Machine-learning estimates, not calculations

ML-estimated r2SCAN+rVV10 run on Sb₂Te₃(0001) on top of Cu₂CdGeS₄(010) finished: ideal work of separation (W_sep) = 0.29 J m-2
ML-estimated r2SCAN+rVV10 run on F-43m NiMnSb(111) on P2/c ScNbO4(110) (remark: this method failed a lab check: work of separation) finished: ideal work of separation (W_sep) = 1.67 J m-2
ML-estimated r2SCAN+rVV10 run on Fm-3m NiSi2(111) on P-3c1 Mg4Ta2O9(0001) (remark: this method failed a lab check: work of separation) finished: ideal work of separation (W_sep) = 0.55 J m-2
ML-estimated r2SCAN+rVV10 run on Fe(111) on top of SrY₂O₄(100) (remark: this method failed a lab check: work of separation) finished: ideal work of separation (W_sep) = 0.93 J m-2
ML-estimated r2SCAN+rVV10 run on Pd₄S(001) on top of Ti(0001) finished: ideal work of separation (W_sep) = 5.23 J m-2
ML-estimated r2SCAN+rVV10 run on LuMg(110) on top of cubic NbN(100) finished: ideal work of separation (W_sep) = 2.91 J m-2
ML-estimated r2SCAN+rVV10 run on Co₂FeAl(110) on top of Y₂BiO₂(103) finished: ideal work of separation (W_sep) = 1.84 J m-2
ML-estimated r2SCAN+rVV10 run on PtSi(100) on top of FePd(101) finished: ideal work of separation (W_sep) = 3.24 J m-2
ML-estimated r2SCAN+rVV10 run on Pm-3m MgAg(111) on P-3m1 La2O3(01-11) (remark: this method failed a lab check: work of separation) finished: ideal work of separation (W_sep) = 1.07 J m-2
ML-estimated r2SCAN+rVV10 run on Sr₂PdO₃(001) on top of CaMg₂Sb₂(0001) finished: ideal work of separation (W_sep) = 1.25 J m-2
ML-estimated r2SCAN+rVV10 run on SnWO₄(010) on top of RbLuSe₂(10-14) finished: ideal work of separation (W_sep) = 0.37 J m-2
ML-estimated r2SCAN+rVV10 run on interface between Ba(110) and tetragonal zirconia-structured HfO₂(001) (remark: this method failed a lab check: a work of adhesion's change between two substrates) finished: separation work = 1.27 J m-2
ML-estimated r2SCAN+rVV10 run on YCu₅(10-10) on top of Mg(10-10) finished: ideal work of separation (W_sep) = 2.07 J m-2
ML-estimated r2SCAN+rVV10 run on Sb₂Se₃(100) on top of cubic PbTiO₃(110) finished: ideal work of separation (W_sep) = 0.47 J m-2
ML-estimated r2SCAN+rVV10 run on Ag₂BaS₂(0001) on top of Ca₂SnO₄(010) finished: ideal work of separation (W_sep) = 0.96 J m-2
ML-estimated r2SCAN+rVV10 run on BiCuS₂(001) on top of MgSiAs₂(001) finished: ideal work of separation (W_sep) = 0.76 J m-2
ML-estimated r2SCAN+rVV10 run on P42/mnm RuO2(100) on P-6m2 MoP(10-10) finished: ideal work of separation (W_sep) = 2.22 J m-2
ML-estimated r2SCAN+rVV10 run on Fm-3m LaSe(100) on Cmcm Pd3Te2(010) finished: ideal work of separation (W_sep) = 1.65 J m-2
ML-estimated r2SCAN+rVV10 run on InP(110) on top of ScAlO₃(001) finished: ideal work of separation (W_sep) = 0.77 J m-2
ML-estimated r2SCAN+rVV10 run on W₅Si₃(110) on top of MgB₂(10-10) finished: ideal work of separation (W_sep) = 5.2 J m-2
ML-estimated r2SCAN+rVV10 run on YGe₃(010) on top of tetragonal BaTiO₃(100) (remark: this method failed a lab check: work of separation) finished: ideal work of separation (W_sep) = 3.3 J m-2
ML-estimated r2SCAN+rVV10 run on Sm(0001) on top of Pm(0001) finished: ideal work of separation (W_sep) = 2.12 J m-2
ML-estimated r2SCAN+rVV10 run on MnSb(10-11) on top of KO(111) (remark: this method failed a lab check: work of separation) finished: ideal work of separation (W_sep) = 0.57 J m-2
ML-estimated r2SCAN+rVV10 run on LaCuOSe(100) on top of BaTe₃(101) finished: ideal work of separation (W_sep) = 0.85 J m-2